Surrogate-model predictions:

At the ML-r2SCAN level, MnB2 (P6/mmm) shows an average linear thermal expansivity at T = 300 K of 8.2 10⁻⁶/K.

According to ML-r2SCAN, Sm3AgSiS7 (P63, hexagonal) (temperature: 300) has a Tr(κ_L)/3 of the isotopically pure material at 300 K (BTE, r2SCAN functional) of 2.15 W/(m K).

According to ML-HSE06 + spin-orbit coupling, the ZnO/Al0.0625Ga0.9375N heterojunction (substrate: Al0.5Ga0.5N(10−10)) (remark: this method failed a lab check) has a VBO (ZnO relative to Al0.0625Ga0.9375N) of 0.14 eV.

At the ML-HSE06 level, Lu2Zn2O5 (P21/c) shows an electronic part of the relative permittivity (ε_el) of 3.72.

According to ML-r2SCAN+U+rVV10, Ra3Sc2V6NiO23 (P1, triclinic) has a m_h of 8.4 m0.

At the ML-r2SCAN+rVV10 level, RbNaHBr3 (C2/m) shows a m_h of 3.15 m0.

According to ML-r2SCAN, LaTaCuSi (P4/nmm, tetragonal) has a shear modulus G of 41.0 GPa.

At the ML-r2SCAN+rVV10 level, Ba(OH)Br (P63mc, hexagonal) shows a Tr(κ_L)/3 of the isotopically pure material at 300 K (BTE, r2SCAN functional) of 2.10 W/(m K).

At the ML-r2SCAN+U level, Y5Cu2O12 (P1, triclinic) shows an effective mass of electrons of 8.9 m0.

According to ML-r2SCAN+U and HSE06, FeRh15O24 (R3, rhombohedral) has an electronic part of the relative permittivity (ε_el) of 8.4.

At the ML-r2SCAN+rVV10 with HSE06 band edges level, Pnma Co2Si(100) on Cmc21 Zn2PN3(100) (remark: this method failed a lab check) shows an n-type Schottky barrier of 2.26 eV.

According to ML-r2SCAN, Na2UMoO6 (P21/c, monoclinic) has a B_0 of 140 GPa.

According to ML-HSE06, Na2Ho2B2TeO10 (P21/c, monoclinic) (remark: 4f levels left out) has an estimated E_gap of 5.14 eV.

According to ML-r2SCAN, paired Ge-on-Ti and Ti-on-Ge antisites in Ge-fresnoite (Ba2TiGe2O8) (P4bm, tetragonal) (charge: 0) has a close anti-site pair energy of 1.19 eV.

According to ML-r2SCAN, Ac2OSeF2 (R-3m, rhombohedral) has an effective mass of electrons of 0.69 m0.

At the ML-r2SCAN+rVV10 level, CaO(100) [Fm-3m] grown on GaN(110) [F-43m], coincidence cell 2 (remark: this method failed a lab check) shows an interface separation energy of 0.96 J/m².